Compound; Symmetry; Theory; Result
triclinic Lu3Ge2RhSe4; P-1, no. 2; ML-r2SCAN+rVV10; volume 22.1 Å3/atom
hexagonal Cd3Gd; P63/mmc, no. 194; ML-r2SCAN meta-GGA; reflectance at a wavelength of 650 nm 62.7 %
trigonal AuRh2; P-3m1, no. 164; ML-r2SCAN meta-GGA; bare Drude plasma energy 7.13 eV
Si2Ag2Te7S2O; Cc; ML-HSE06 hybrid DFT; n 2.99
tetragonal Ga4Au4Ba; I422, no. 97; ML-r2SCAN meta-GGA; reflectance at a wavelength of 650 nm 63.5 %
orthorhombic Pd3BiIn3Ba5; Pmmm, no. 47; ML-r2SCAN+rVV10; atomisation energy per atom 3.61 eV per atom
monoclinic PbCaI4; C2/m, no. 12; ML-r2SCAN+rVV10 and r2SCAN; average LO phonon energy 16.4 meV
tetragonal HTi5Se; P4/mmm, no. 123; ML-r2SCAN meta-GGA; interconnect figure of merit ρλ 19.3 ×10⁻¹⁶ Ω m²